Surrogate-model predictions

Within estimated r²SCAN+rVV10, a TaS2 (0001)/WC (10-10) junction is found to have an ideal work of separation (W_sep) of 0.6 J/m².
a Zn (0001)/Nb3S4 (10-10) junction was studied in estimated r²SCAN+rVV10, where its ideal work of separation (W_sep) equals 1.4 J/m².
a TiGa3 (001)/CuInSe2 (103) junction was studied in estimated r²SCAN+rVV10 (remark: this method failed a lab check: work of separation), where its ideal work of separation (W_sep) equals 1.7 J/m².
Within estimated r²SCAN+rVV10, an A15 W (100)/InSe (0001) (P-6m2) junction (remark: this method failed a lab check: work of separation) is found to have an ideal work of separation (W_sep) of 2 J/m².
a CoGa3 (001)/NdZn (111) junction was studied in estimated r²SCAN+rVV10, where its ideal work of separation (W_sep) equals 2.8 J/m².
Within estimated r²SCAN+rVV10, an Y3Ge5 (010)/SbI3 (01-12) junction (remark: this method failed a lab check: work of separation) is found to have an ideal work of separation (W_sep) of 1.1 J/m².
a ZrRu (111)/HfC (100) junction was studied in estimated r²SCAN+rVV10, where its ideal work of separation (W_sep) equals 3.2 J/m².
a Sr2B2O5 (001)/PbTe (110) junction was studied in estimated r²SCAN+rVV10, where its ideal work of separation (W_sep) equals 0.5 J/m².